We used a machine-learned model to estimate what the named method would give for every value below; these are not calculations or measurements. Some random noise has been added.

With ML-HSE06, the neutral complex binding energy for one Cl atom in an interstitial position and interstitial O on neighbouring sites in Ge is about 0.86 eV.
The table lists the ML-HSE06 capture energy (drop in energy on adding one neutral interstitial to the neutral cluster) for Au at an interstitial site added to the Al3V complex in germanium as about 4.63 eV.
Using ML-r2SCAN+rVV10, we find that the separation energy per unit area (after relaxation, impurity kept on the side that minimizes the energy) for Al(111) on HfSi2(101) (C49 structure) with O at a coverage of 0.80 ML between them (remark: this method has passed no lab check, and failed one on pairs that react) is about 0.8 J/m².
System: the Ti3Pt5/Si(111) heterointerface hosting one C atom in an interstitial position (remark: an idealized interface); functional: ML-r2SCAN; bulk-to-interface transfer energy (dopant energy at the best interface site minus that in the semiconductor): about -2.2 eV.
Here the segregation energy (negative when the best interface site is more stable than a site inside the semiconductor) for interstitial Ru at an interface site in the TaB2/Si(110) stack (remark: an idealized interface) is given by ML-r2SCAN as -2.16 eV.
The short answer is that the ML-r2SCAN segregation energy (dopant energy at the best interface site minus that inside the semiconductor) for C substituting for Si at an interface site in the Ta2Ni/Si(001) stack (remark: an idealized interface) is about -1.2 eV.
ML-HSE06 | the nearest-neighbour configuration of Bi substituting for Ge and a single Fe interstitial in SiGe (F-43m) | binding energy (cost of moving the two defects far apart, all species neutral) | about 0.2 eV
Result for C on the Si sublattice at the interface between YNi (relaxed from COD 2106095) and Si(001) (remark: an idealized interface), ML-r2SCAN level, solute segregation energy (energy with the dopant at its preferred interface site less that with it in the semiconductor): -0.4 eV.
The ML-HSE06 prediction for the pair binding strength (energy by which the neutral pair lies below its separate neutral constituents) of a defect pair in TiO2 (P42/mnm) with the N interstitial next to one Fe atom in an interstitial position is about 3.31 eV.
Within ML-HSE06, the total binding energy (fully separated minus clustered, neutral charge states throughout) for the vacancy-dopant cluster Se2In2V in germanium comes to about 5.8 eV.
Q: What is the ML-HSE06 binding energy (energy released when two neutral defects form a neutral pair) for the nearest-neighbour pair of one N atom adsorbed on the sheet and an adsorbed Cr atom in monolayer WS2? A: 4.2 eV.
ML-HSE06 puts the binding energy for the nearest-neighbour pair of the Y_Cu substitutional defect and substitutional Te on the O site in Cu2O (Pn-3m) (remark: all defects neutral) at -1.0 eV.
